Neural-network predictions for real and hypothetical materials.

tetragonal Be13C5N2 in I-4m2, at 300 K | ML-r²SCAN | median MFP of heat-carrying phonons 44 nm
tetragonal Ga2NiGeSe5S2 in I-4m2, at 300 K | ML-r²SCAN+rVV10 | median MFP of heat-carrying phonons 45 nm
rhombohedral Sr3Ir2PtSe9 in R3c, at 300 K | ML-r²SCAN | median MFP of heat-carrying phonons 9.3 nm
hexagonal Ca3BiH in P63/mmc, at 300 K | ML-r²SCAN+rVV10 | median MFP of heat-carrying phonons 21.1 nm
trigonal BiAlTeS6 in P-31c, at 300 K | ML-r²SCAN | median MFP of heat-carrying phonons 24.8 nm
tetragonal Sr2TcO4 in I4/mmm, at 300 K | ML-r²SCAN | median MFP of heat-carrying phonons 19.6 nm
orthorhombic SrV4Bi7RhO23 in Pna21, at 300 K | ML-r²SCAN | median MFP of heat-carrying phonons 8.4 nm
monoclinic Na6Ni2Ge2AsPO14 in P21/m, at 300 K | ML-r²SCAN+U | median MFP of heat-carrying phonons 17.1 nm
tetragonal ordered Al0.25Ga0.75VO4 in P-4, at 300 K | ML-r²SCAN | median MFP of heat-carrying phonons 21.2 nm
hexagonal TlPb2LaSnSe4S in P63mc, at 300 K | ML-r²SCAN+rVV10 | median MFP of heat-carrying phonons 6.3 nm
cubic Be4TeO7 in F-43m, at 300 K | ML-r²SCAN | median MFP of heat-carrying phonons 181 nm
orthorhombic Rb5Y3Pb2O11 in Pnma, at 300 K | ML-r²SCAN | median MFP of heat-carrying phonons 24.4 nm
rhombohedral zinc zirconate in R-3, at 300 K | ML-r²SCAN | median MFP of heat-carrying phonons 20.5 nm
tetragonal AcVO4 in I41/a, at 300 K | ML-r²SCAN | median MFP of heat-carrying phonons 30.2 nm
tetragonal calcium orthostannate in P42/ncm, at 300 K | ML-r²SCAN | median MFP of heat-carrying phonons 19.6 nm
orthorhombic CuInTiS4 in Imma, at 300 K | ML-r²SCAN | median MFP of heat-carrying phonons 64 nm
tetragonal RbLiY2O5 in I4/mcm, at 300 K | ML-r²SCAN | median MFP of heat-carrying phonons 19.1 nm
Ca3Ho2Hg6Sb2Te15 in Cc, at 300 K | ML-r²SCAN+rVV10 | median MFP of heat-carrying phonons 13.7 nm
rhombohedral ZnMnSeTe in R3m, at 300 K | ML-r²SCAN | median MFP of heat-carrying phonons 119 nm
rhombohedral Mg2Ni3CrS8 in R-3m, at 300 K | ML-r²SCAN | median MFP of heat-carrying phonons 80 nm
Sr3AlAs3 in Cmce, at 300 K | ML-r²SCAN+rVV10 | median MFP of heat-carrying phonons 31.1 nm
hexagonal Na18Be4Pb3Se9O10 in P63/mcm, at 300 K | ML-r²SCAN | median MFP of heat-carrying phonons 15.1 nm
rhombohedral MgMnZr2O6 in R3, at 300 K | ML-r²SCAN+U | median MFP of heat-carrying phonons 53 nm
monoclinic ordered In0.25Ga0.75N in Cm, at 300 K | ML-r²SCAN | median MFP of heat-carrying phonons 303 nm